These calculated values have been blurred a little, so none is exact

| formula | space group | case | method | remark | result |
|---|---|---|---|---|---|
| 4H-SiC | - | nearest-neighbour configuration of As occupying one Si site and N at an interstitial site | approximate HSE06 | N_i can rearrange into a lower defect | reaction energy gain for As_Si(+1) + N_i(0) → As_Si–N_i(+1) 0.16 eV |
| α-quartz SiO2 | - | interstitial H atom paired with a vacancy left by a missing Si atom at nearest-neighbour distance | approximate HSE06 | v_Si–H_i(-1) may not be converged | binding energy (positive if they attract) (Fermi level at mid-gap) 4.04 eV |
| beta-Ga2O3 | - | Al on Ga's site next to S on O's site | approximate HSE06 | the host may rearrange around Al_Ga–S_O(+4); S_O(+4) may not be converged; the host may rearrange around S_O(+4) | charge-conserving binding energy for Al_Ga(0) + S_O(+4) → Al_Ga–S_O(+4) 0.23 eV |
| rhombohedral LaAlO3 | - | vacancy on the oxygen site beside hafnium on the aluminum site | approximate HSE06 | - | binding energy (positive if they attract) (Hf_Al(+1) + v_O(0) + 2 e⁻ → Hf_Al–v_O(-1)) 0.72 eV |
| hafnon, HfSiO4 | - | nearest-neighbour pair of a single H interstitial and a vacant Si site | approximate HSE06 | v_Si(-4) may not be converged; v_Si can rearrange into a lower defect | binding energy (Fermi level at mid-gap) 3.32 eV |
| bixbyite In2O3 | - | Al_In substitutional defect and Zn substituting for In on neighbouring sites | approximate HSE06 | the host may rearrange around Al_In–Zn_In(+1); the host may rearrange around Zn_In(+1) | binding energy (Fermi level at the host's own trapped hole's level) 0.15 eV |
| bulk 2H-WSe2 | - | complex of a single P atom replacing Se and a vacant W site at nearest-neighbour separation | approximate HSE06 | P_Se–v_W(-3) may not be converged; P_Se–v_W can rearrange into a lower defect | pair binding energy at total charge -3 -0.27 eV |
| MgO | Fm-3m | first-neighbour pair formed by the Al-on-Mg substitution and a single Li atom replacing Mg | approximate HSE06 | - | binding energy (positive if they attract) (Fermi level at mid-gap) 0.19 eV |
| Hf0.5Zr0.5O2 in hafnia's polar orthorhombic form, with Hf and Zr in alternate (001) planes | - | nearest-neighbour pair of the La_Zr substitutional defect and substitutional La on the Zr site | approximate HSE06 | La_Zr–La_Zr(+1) has rearranged away from the named sites; the host may rearrange around La_Zr–La_Zr(+1); a lower state of La_Zr–La_Zr(+1) may be missing; the host may rearrange around La_Zr(+2) | equilibrium binding energy at the host's own trapped hole's level 0.65 eV |
| monoclinic HfO2 | - | In_Hf substitutional defect next to Nb substituting for Hf | approximate HSE06 | - | fixed-charge binding energy for In_Hf(-1) + Nb_Hf(+1) → In_Hf–Nb_Hf(0) 0.52 eV |
| hexagonal GaN | - | As_N substitution beside aluminum at a gallium site | approximate HSE06 | - | binding energy of the neutral pair -0.15 eV |
| hexagonal La2O3 | P-3m1 | first-neighbour pair formed by Zr at a site normally held by La and F substituting for O | approximate HSE06 | a level of Zr_La(0) may be missing | binding energy (positive if they attract) (F_O(+1) + Zr_La(0) → F_O–Zr_La(+1)) 0.14 eV |
| bixbyite Y2O3 | - | F on O's site next to Hf on Y's site | approximate HSE06 | - | binding energy of the neutral pair 1.07 eV |
| germanium | - | nearest-neighbour pair of Si on the Ge sublattice and one P atom in place of a host Ge atom | approximate HSE06 | - | pair binding energy for a Fermi level at the conduction band's bottom 0.09 eV |
| crystalline InGaZnO4, with Ga and Zn ordered in rows | - | magnesium replacing a zinc atom next to the zinc vacancy | approximate HSE06 | the host may rearrange around Mg_Zn–v_Zn(0); the host may rearrange around v_Zn(0) | E_B (neutral) 0.04 eV |
| zinc-blende GaP | F-43m | Te_P substitutional defect in the first coordination shell of the Mg_Ga substitutional defect | approximate HSE06 | - | binding energy of the neutral pair 3.08 eV |